Machine-learning estimates, not calculations

ML-predicted r2SCAN+rVV10 predicts that Fm-3m Ni(111) on Pm-3m VIr3(110) has a separation work of 4.5 J/m². ML-predicted r2SCAN+rVV10 predicts that HfTe₂(0001) on a MgB₂(0001) substrate has a separation work of 0.6 J/m². ML-predicted r2SCAN+rVV10 predicts that Cu₁₅Si₄(110) on a PtAl(110) substrate has a separation work of 3.3 J/m². ML-predicted r2SCAN+rVV10 predicts that CaTe(100) on a KBr(100) substrate has a separation work of 0.5 J/m². ML-predicted r2SCAN+rVV10 gives Fm-3m Ac(111) on P4/mbm Ta3B2(111) a separation work of 3 J/m². ML-predicted r2SCAN+rVV10 gives Yb(100) on a LaRh(010) substrate a separation work of 1.4 J/m². ML-predicted r2SCAN+rVV10 gives RhSi(110) on a HfN(100) substrate a separation work of 2.4 J/m². ML-predicted r2SCAN+rVV10 predicts that ZrAl₃(101) on a Ni₂Si(001) substrate has a separation work of 3.7 J/m². ML-predicted r2SCAN+rVV10 predicts that Fe(100) on a Sr₂Ru₃O₁₀(101̄) substrate has a separation work of 3.9 J/m². ML-predicted r2SCAN+rVV10 gives Ga(001) on a PbTi₃O₇(001) substrate (remark: this method failed a lab check: work of separation) a separation work of 0.8 J/m². ML-predicted r2SCAN+rVV10 predicts that Tm(0001) on an Ag₃Sn(100) substrate has a separation work of 2.7 J/m². ML-predicted r2SCAN+rVV10 predicts that TiSi(110) on a TaAs(001) substrate has a separation work of 3.9 J/m².